Surrogate-model predictions

[surrogate HSE06 hybrid DFT] 2H-tungsten disulphide (P6₃/mmc), Na_W–V_S pair: complex binding energy (energy released on pairing) for Na_W′ + V_S× + h⁺ ⇌ (Na_W–V_S)× = 1.5 eV
[ML-HSE06 hybrid DFT] diamond (carbon), Sn_C–Fᵢ pair: complex binding energy (energy released on pairing) for Sn_C× + Fᵢ′ ⇌ (Sn_C–Fᵢ)′ = 0.04 eV
[ML-predicted HSE06 hybrid DFT] B1 magnesia, B_Mg–Cᵢ pair (remark: shallow levels aren't counted): (2+/+) defect level above the top of the valence band = 2.79 eV
[ML-estimated HSE06 hybrid DFT] monoclinic hafnium dioxide, Feᵢ diffusion, charge state +1: migration barrier = 2.87 eV
[surrogate HSE06 hybrid DFT] diamond-cubic germanium, Hᵢ–Liᵢ pair: complex binding energy (energy released on pairing) for Hᵢ′ + Liᵢ• ⇌ (Hᵢ–Liᵢ)× = 0.92 eV
[surrogate HSE06 hybrid DFT] tetragonal strontium titanium oxide, Re_Ti–Sb_Ti pair: complex binding energy (energy released on pairing) for Fermi energy at the conduction band edge = 0 eV
[ML-estimated HSE06 hybrid DFT] wurtzite AlN (P63mc), Fe on Al's site next to interstitial N (remark: shallow levels aren't counted): (2-/4-) defect level above the top of the valence band = 5.43 eV
[ML-estimated HSE06 hybrid DFT] cubic gallium(III) arsenide, Si_Ga–Ti_Ga pair: complex binding energy (energy released on pairing) for Si_Ga• + Ti_Ga× ⇌ (Si_Ga–Ti_Ga)• = 0 eV
[ML-estimated HSE06 hybrid DFT] monoclinic ZrO2 (P21/c), interstitial F next to interstitial N (remark: shallow levels aren't counted): (0/2-) defect level above the top of the valence band = 2.91 eV
[surrogate HSE06 hybrid DFT] β-carborundum, Ti_C–Naᵢ pair (remark: shallow levels aren't counted): (2+/+) defect level above the top of the valence band = 0.45 eV
[surrogate HSE06 hybrid DFT] monoclinic hafnium zirconate (Pc), Br_O–Oᵢ pair, an ordered alloy (remark: shallow levels aren't counted): (-/3-) defect level above the top of the valence band = 5.13 eV
[ML-estimated HSE06 hybrid DFT] wurtzite zinc(II) oxide (P6₃mc), Nb_Zn–V_Zn pair (remark: shallow levels aren't counted): (2+/+) defect level above the top of the valence band = 0.05 eV
[ML-HSE06 hybrid DFT] wurtzite gallium(III) nitride, Lu_Ga–V_N pair (remark: shallow levels aren't counted): (2+/+) defect level above the top of the valence band = 0.49 eV
[surrogate HSE06 hybrid DFT] α-aluminium oxide, As_Al–Hf_Al pair: complex binding energy (energy released on pairing) for neutral defects = 1.96 eV
[ML-predicted HSE06 hybrid DFT] diamond cubic elemental silicon (Fd3̄m), Mnᵢ–Niᵢ pair: complex binding energy (energy released on pairing) for Mnᵢ• + Niᵢ× ⇌ (Mnᵢ–Niᵢ)• = 0.32 eV
[ML-HSE06 hybrid DFT] anatase TiO2 (I41/amd), Mo on Ti's site next to Ta on Ti's site: complex binding energy (energy released on pairing) for Mo_Ti•• + Ta_Ti• ⇌ (Mo_Ti–Ta_Ti)••• = -0.15 eV
[ML-predicted HSE06 hybrid DFT] HfSiO4 (I41/amd), C on Si's site next to N on O's site (remark: shallow levels aren't counted): donor ionization energy (+/0) = 4.97 eV
[ML-HSE06 hybrid DFT] beta-Ga2O3 (C2/m), Fe on Ga's site next to interstitial C (remark: shallow levels aren't counted): acceptor ionization energy (0/-) = 3.77 eV
[ML-HSE06 hybrid DFT] beta-trisilicon tetranitride, Hf_Si–Li_Si pair (remark: shallow levels aren't counted): (-/2-) defect level above the top of the valence band = 2.17 eV
[ML-estimated HSE06 hybrid DFT] bixbyite scandium(III) oxide, diffusion of the Se_O-V_O complex, charge state 0: migration barrier = 3.29 eV
[surrogate HSE06 hybrid DFT] monoclinic indium gallium zinc oxide (P2/m), Hf_In–Zn_O pair, an ordered alloy: complex binding energy (energy released on pairing) for Hf_In• + Zn_O× ⇌ (Hf_In–Zn_O)• = 0.3 eV
[ML-estimated HSE06 hybrid DFT] quartz (silicon dioxide) (P3₂21), As_Si–Zn_Si pair: complex binding energy (energy released on pairing) for As_Si• + Zn_Si′ ⇌ (As_Si–Zn_Si)× = 1.55 eV
[ML-predicted HSE06 hybrid DFT] Si2N2O (Cmc21), As on N's site next to interstitial F (remark: shallow levels aren't counted): acceptor ionization energy (0/-) = 2.49 eV
[surrogate HSE06 hybrid DFT] hexagonal lanthanum(III) oxide, Sn_La–Y_La pair: complex binding energy (energy released on pairing) for Sn_La′ + Y_La× ⇌ (Sn_La–Y_La)′ = 0.1 eV